Machine-learning estimates, not calculations

estimated r2SCAN+rVV10 run on ScAlN₂ (100) [Pmc2₁] [wurtzite (11-20)] with a LuPd (110) [Pm3̄m] overlayer (remark: this method failed a lab check: work of separation) finished: work of separation (WoS) = 1.99 J m-2
estimated r2SCAN+rVV10 run on Ni (001)/PtSi (111) (remark: this method has passed no lab check, and failed one on pairs that react) finished: interfacial cleavage energy = 3.75 J m-2
estimated r2SCAN+rVV10 run on Hf(0001) on TiAl-ended Ti3AlC(001) (antiperovskite structure) (remark: this method has passed no lab check, and failed one on pairs that react) finished: interfacial cleavage energy = 3.46 J m-2
estimated r2SCAN+rVV10 run on SrF₂ (110) [Fm3̄m] with a LiZn (110) [Fd3̄m] overlayer (remark: this method failed a lab check: work of separation) finished: work of separation (WoS) = 1.08 J m-2
estimated r2SCAN+rVV10 run on K₃OI (110) [Pm3̄m] with a Co₂Si (100) [Pnma] overlayer (remark: this method failed a lab check: work of separation) finished: work of separation (WoS) = 0.81 J m-2
estimated r2SCAN+rVV10 run on RbLaSe₂ (101̄4) [R3̄m] with a Mo₅Si₃ (110) [I4/mcm] overlayer (remark: this method failed a lab check: work of separation) finished: work of separation (WoS) = 1.05 J m-2
estimated r2SCAN+rVV10 run on Sb (0001)/N-terminated Ti₃AlN (001) (remark: this method has passed no lab check, and failed one on pairs that react) finished: interfacial cleavage energy = 1.87 J m-2
estimated r2SCAN+rVV10 run on Ga₂Te₅ (100) [I4/m] with a NbAs (103) [I4₁md] overlayer (remark: this method failed a lab check: work of separation) finished: work of separation (WoS) = 0.57 J m-2
estimated r2SCAN+rVV10 run on Ti₃AlN (110) [Pm3̄m] with a HfSiS (001) [P4/nmm] overlayer finished: work of separation (WoS) = 2.3 J m-2
estimated r2SCAN+rVV10 run on VTc (100) [Pm3̄m] with a Cr₅B₃ (112) [I4/mcm] overlayer finished: work of separation (WoS) = 5.7 J m-2
estimated r2SCAN+rVV10 run on GeTe (100) [Fm3̄m] with a TiO (201) [C2/m] overlayer (remark: this method failed a lab check: work of separation) finished: work of separation (WoS) = 1.93 J m-2
estimated r2SCAN+rVV10 run on TmTl (110) [Pm3̄m] with a Ti₂Se (010) [Pnnm] overlayer finished: work of separation (WoS) = 2.34 J m-2
estimated r2SCAN+rVV10 run on WN (101̄0) [P6̄m2] with a HfB₂ (112̄0) [P6/mmm] overlayer finished: work of separation (WoS) = 2.54 J m-2
estimated r2SCAN+rVV10 run on Fm-3m Ar(111) on P63/mmc WS2(0001) finished: work of separation (WoS) = 0.12 J m-2
estimated r2SCAN+rVV10 run on P-421c Pd4Se(100) on C2/m CuAl(10-1) finished: work of separation (WoS) = 4.18 J m-2
estimated r2SCAN+rVV10 run on Ca₃SnO (110) [Pm3̄m] with a KErTe₂ (101̄4) [R3̄m] overlayer finished: work of separation (WoS) = 0.76 J m-2